ML estimates for possibly hypothetical materials (not calculations)

a-HfO2 covered by largely disordered Al3Ti, with 4.5 interfacial O atoms per nm² by ML-r²SCAN (remark: a learned potential made the glass) → unrelaxed W_sep 2.9 J m⁻²
a-ZrO2 covered by largely disordered SrNb, with 4.5 interfacial O atoms per nm² by ML-r²SCAN (remark: a learned potential made the glass) → unrelaxed W_sep 3.6 J m⁻²
a-HfSiO4 covered by largely disordered LuTi, with 4.5 interfacial O atoms per nm² by ML-r²SCAN (remark: a learned potential made the glass) → unrelaxed W_sep 3.2 J m⁻²
a-Al2O3 covered by crystalline Re3Zr, with 7 interfacial O atoms per nm² by ML-r²SCAN (remark: a learned potential made the glass) → unrelaxed W_sep 2.8 J m⁻²
crystalline Ta3HfC4 on amorphous HfSiO4 by ML-r²SCAN (remark: a learned potential made the glass) → unrelaxed W_sep 1.3 J m⁻²
a-HfSiO4 covered by crystalline AgTi by ML-r²SCAN (remark: a learned potential made the glass) → unrelaxed W_sep 1.9 J m⁻²
Au3Lu on amorphous ZrO2 by ML-r²SCAN (remark: a learned potential made the glass) → unrelaxed W_sep 2.1 J m⁻²
CoLa on amorphous HfO2 by ML-r²SCAN (remark: a learned potential made the glass) → unrelaxed W_sep 2.6 J m⁻²
a-HfO2 covered by largely disordered Sc3Pt by ML-r²SCAN (remark: a learned potential made the glass) → unrelaxed W_sep 4.3 J m⁻²
Rh3Si on amorphous HfO2 with 7 O/nm² between them by ML-r²SCAN (remark: a learned potential made the glass) → unrelaxed W_sep 2.7 J m⁻²
crystalline Ta3ScN4 on amorphous Al2O3 with 2 O/nm² between them by ML-r²SCAN (remark: a learned potential made the glass) → unrelaxed W_sep 2.5 J m⁻²
Ir3Ta on amorphous HfSiO4 by ML-r²SCAN (remark: a learned potential made the glass) → unrelaxed W_sep 1.4 J m⁻²
a-ZrO2 covered by largely disordered Al3Pb by ML-r²SCAN (remark: a learned potential made the glass) → unrelaxed W_sep 1.7 J m⁻²
a-HfO2 covered by largely disordered W3Ba by ML-r²SCAN (remark: a learned potential made the glass) → unrelaxed W_sep 2.8 J m⁻²
Pt3Fe on amorphous SiO2 by ML-r²SCAN (remark: a learned potential made the glass) → unrelaxed W_sep 0.5 J m⁻²
largely disordered Ti3Sr on amorphous HfO2 by ML-r²SCAN (remark: a learned potential made the glass) → unrelaxed W_sep 3.9 J m⁻²
a-ZrO2 covered by Mg3Hf, with 4.5 interfacial O atoms per nm² by ML-r²SCAN (remark: a learned potential made the glass) → unrelaxed W_sep 3.4 J m⁻²
a-HfO2 covered by TaHf by ML-r²SCAN (remark: a learned potential made the glass) → unrelaxed W_sep 3.7 J m⁻²
a-ZrO2 covered by Os3Ta by ML-r²SCAN (remark: a learned potential made the glass) → unrelaxed W_sep 3.0 J m⁻²
a-HfO2 covered by largely disordered LuY by ML-r²SCAN (remark: a learned potential made the glass) → unrelaxed W_sep 4.6 J m⁻²
a-ZrO2 covered by Pb3Co by ML-r²SCAN (remark: a learned potential made the glass) → unrelaxed W_sep 0.2 J m⁻²
a-HfO2 covered by largely disordered SrSb by ML-r²SCAN (remark: a learned potential made the glass) → unrelaxed W_sep 2.1 J m⁻²
a-HfO2 covered by crystalline W3MgN4, with 7 interfacial O atoms per nm² by ML-r²SCAN (remark: a learned potential made the glass) → unrelaxed W_sep 4.3 J m⁻²
a-ZrO2 covered by largely disordered IrBe, with 4.5 interfacial O atoms per nm² by ML-r²SCAN (remark: a learned potential made the glass) → unrelaxed W_sep 3.8 J m⁻²